## RbSbF₆ [R-3]
ML-r²SCAN results
static k value: 4.85

## Ti₃SiW₂I₁₂O₄₂ [R3m]
ML-r²SCANh results
static k value: 17.5